Estimated by a model fitted to DFT

sphalerite ZnTe, nearest-neighbor pair of a C interstitial and Cd at a Zn site
functional: surrogate HSE06
binding energy when E_F lies at mid-gap: 0.27 eV